Compound & Symmetry & System & Theory & Result \\
\hline
Y2Ir2Al & Immm & (112) facet & ML-r2SCAN & work function 3.6 eV \\
MgPuF6 & C2/m & - & ML-r2SCAN+U & formation energy -3.8 eV per atom \\
Ca2MgMoO6 & P-1 & - & ML-r2SCAN & mean lattice thermal conductivity with one isotope of each element at 300 K by the Boltzmann equation in r2SCAN 4 W/(m K) \\
Bi2ZrO4Se & P4/mmm & - & ML-HSE06 & estimated band gap 1.4 eV \\